# Neural-network predictions for known or invented materials (not simulated directly)

Compound; Theory; Remark; Rigid work of separation [J m-2]
a-SiO₂ with a Ta₃Pb metal gate; ML-r²SCAN; a learned potential made the glass; 0.4
a-HfSiO₄ with a largely disordered Zn₃Lu metal gate; ML-r²SCAN; a learned potential made the glass; 2.1
a-ZrO₂ with a crystalline TiC metal gate, with 2 interfacial O atoms per nm²; ML-r²SCAN; a learned potential made the glass; 4.6
a-ZrO₂ with a V₃Ga metal gate; ML-r²SCAN; a learned potential made the glass; 2.5
a-HfSiO₄ with a crystalline Os₃Nb metal gate, with 4.5 interfacial O atoms per nm²; ML-r²SCAN; a learned potential made the glass; 1.5
a-ZrO₂ with a Sc metal gate; ML-r²SCAN; a learned potential made the glass; 5.2
a-SiO₂ with an Al₃Cu metal gate; ML-r²SCAN; a learned potential made the glass; 0.7
a-Al₂O₃ with a PdW metal gate, with 2 interfacial O atoms per nm²; ML-r²SCAN; a learned potential made the glass; 1.9
Mg3Mo on amorphous HfO2; ML-r²SCAN; a learned potential made the glass; 1.9
crystalline V3Ta on amorphous HfO2; ML-r²SCAN; a learned potential made the glass; 3.7
a-ZrO₂ with a La₃Ti metal gate; ML-r²SCAN; a learned potential made the glass; 3.9
Hf3Sn on amorphous Al2O3; ML-r²SCAN; a learned potential made the glass; 1.9
a-SiO₂ with a Re₃Hf metal gate; ML-r²SCAN; a learned potential made the glass; 2.4
a-HfO₂ with a Lu₃W metal gate, with 2 interfacial O atoms per nm²; ML-r²SCAN; a learned potential made the glass; 4.0
a-ZrO₂ with a crystalline Zr₃NbN₄ metal gate; ML-r²SCAN; a learned potential made the glass; 2.5
a-HfO₂ with a Zn metal gate, with 4.5 interfacial O atoms per nm²; ML-r²SCAN; a learned potential made the glass; 2.8